Estimates for ideal, clean interfaces

According to surrogate r2SCAN+rVV10, P63/mmc Pt2Si3(0001) on P4/mmm FePd(001) has an interface separation energy of 4 J/m².